Machine-learning estimates for known or invented materials (not calculations)

crystal; method; remark; energy of formation [eV/atom]
a-Y₀.₅₂Ti₀.₂₉P₀.₁₉O₁.₈₄; ML-r2SCAN+rVV10; a learned potential made the glass; -3.50
a-Na₀.₄₄Si₀.₄₃Zr₀.₁₃O₁.₃₄; ML-r2SCAN+rVV10; a learned potential made the glass; -2.85
amorphous Ge60Te14S16Se10; ML-r2SCAN+rVV10; a learned potential made the glass; 0.00
amorphous silicon-carbon-hydrogen (80 at.% Si, 14 at.% C and 6 at.% H, density 2.114 g/cm³); ML-r2SCAN+rVV10; a learned potential made the glass; 0.32
a-Sn₀.₅₁Al₀.₂₇In₀.₂₂O₁.₇₆; ML-r2SCAN+rVV10; a learned potential made the glass; -2.11
a-Ta₀.₈Si₀.₁₁Y₀.₀₉O₂.₃₅; ML-r2SCAN+rVV10; a learned potential made the glass; -3.09
a-Si₀.₆₈Hf₀.₂₂Mg₀.₁O₁.₉; ML-r2SCAN+rVV10; a learned potential made the glass; -3.11
Co₀.₈₂Ga₀.₀₄B₀.₁₄ amorphous alloy; ML-r²SCAN; a learned potential made the glass; 0.06
a-Pb₀.₅₅Ba₀.₃₅Bi₀.₁O₁.₀₅; ML-r2SCAN+rVV10; a learned potential made the glass; -1.74
amorphous silicon aluminum oxynitride (Al/(Si+Al) = 0.17, N/(N+O) = 0.42); ML-r2SCAN+rVV10; a learned potential made the glass; -2.10
a-P₀.₅₇Nb₀.₂₃Ta₀.₂O₂.₅; ML-r2SCAN+rVV10; a learned potential made the glass; -2.55
a-Ga₀.₈₃Ge₀.₁₇O₁.₅₈; ML-r2SCAN+rVV10; a learned potential made the glass; -1.95
amorphous Si63N37 at 2.514 g/cm³; ML-r2SCAN+rVV10; a learned potential made the glass; -0.54
amorphous Ti58W23Hf19 oxide; ML-r2SCAN+rVV10; a learned potential made the glass; -3.07
a-Al₀.₅Ti₀.₃₈La₀.₁₂O₁.₆₉; ML-r2SCAN+rVV10; a learned potential made the glass; -3.35
a-Mo₀.₁₂Si₀.₇₆Se₀.₁₂ (density 2.304 g/cm³); ML-r2SCAN+rVV10; a learned potential made the glass; 0.10
amorphous silicon lanthanum magnesium aluminum oxynitride (La/(Si+La+Mg+Al) = 0.17, Mg/(Si+La+Mg+Al) = 0.14, Al/(Si+La+Mg+Al) = 0.07, N/(N+O) = 0.37); ML-r2SCAN+rVV10; a learned potential made the glass; -2.41
a-Ba₀.₄₁Sn₀.₃₅In₀.₂₄O₁.₄₇; ML-r2SCAN+rVV10; a learned potential made the glass; -2.20
a-Ti₀.₆₈Hf₀.₁₇Zr₀.₁₅O₂; ML-r2SCAN+rVV10; a learned potential made the glass; -3.44
amorphous Sb28In5Te67; ML-r2SCAN+rVV10; a learned potential made the glass; -0.02
Co₀.₉₁Si₀.₀₉ amorphous alloy; ML-r²SCAN; a learned potential made the glass; 0.03
a-As₀.₁₃Te₀.₅₃S₀.₃₄; ML-r2SCAN+rVV10; a learned potential made the glass; 0.09
amorphous hafnium zirconium oxynitride (Zr/(Hf+Zr) = 0.31, N/(N+O) = 0.27); ML-r2SCAN+rVV10; a learned potential made the glass; -3.13
a-Ir₀.₈Si₀.₀₆N₀.₁₄ (density 2.382 g/cm³); ML-r2SCAN+rVV10; a learned potential made the glass; 0.23
a-Sb₀.₂₃Te₀.₂₈Se₀.₄₉; ML-r2SCAN+rVV10; a learned potential made the glass; -0.04
a-Ge₀.₅₃Sb₀.₂₄Te₀.₂₃; ML-r2SCAN+rVV10; a learned potential made the glass; 0.12
amorphous Ge38In18Se27Te17; ML-r2SCAN+rVV10; a learned potential made the glass; -0.14
amorphous Zn66P20B14 oxide; ML-r2SCAN+rVV10; a learned potential made the glass; -2.03
a-Ta₀.₃Ge₀.₁₁As₀.₅₉; ML-r2SCAN+rVV10; a learned potential made the glass; -0.28
amorphous Bi77Ni23 oxide; ML-r2SCAN+rVV10; a learned potential made the glass; -1.28
Ti₀.₅₂Nb₀.₂₄Si₀.₂₄ amorphous alloy; ML-r²SCAN; a learned potential made the glass; -0.30
Fe₀.₆₇Ni₀.₁₃B₀.₂ amorphous alloy; ML-r²SCAN; a learned potential made the glass; 0.02